Compound  Symmetry  System  Functional  Result
BaV₃NS₄  P2₁  -  ML-r2SCAN+rVV10  mean lattice thermal conductivity with one isotope of each element at 300 K by the Boltzmann equation in r2SCAN 2.45 W/(m K)
AgRuF₆  P3̄1c  temperature: 300 K  ML-r²SCAN  isotopically pure lattice thermal conductivity 0.75 W/(m K)
Ca₃Zn₃Mo₂Se₁₂  Cmm2  temperature: 300 K  ML-r²SCAN  isotopically pure lattice thermal conductivity 0.68 W/(m K)
ReBr₃  R3̄m  temperature: 300 K  ML-r2SCAN+rVV10  isotopically pure lattice thermal conductivity 0.68 W/(m K)
AgCd₂AlS₄  I4̄2m  temperature: 300 K  ML-r²SCAN  isotopically pure lattice thermal conductivity 2.17 W/(m K)
Y2Se2S  Immm  at 300 K  ML-r²SCAN  isotopically pure lattice thermal conductivity 7.4 W/(m K)
Ga₂VMoO₆  C2/c  temperature: 300 K  ML-r2SCAN+U  isotopically pure lattice thermal conductivity 20.2 W/(m K)
CaBeTe₂  I4̄2d  -  ML-r²SCAN  mean lattice thermal conductivity with one isotope of each element at 300 K by the Boltzmann equation in r2SCAN 1.62 W/(m K)